Zr3TaC2N2 (space group R-3m, rhombohedral) was studied in ML-r2SCAN meta-GGA, where its formation energy equals -1.43 eV/atom. Mn4Te5O (space group C2/m, monoclinic) was studied in ML-r2SCAN+rVV10, where its formation energy equals -0.63 eV/atom.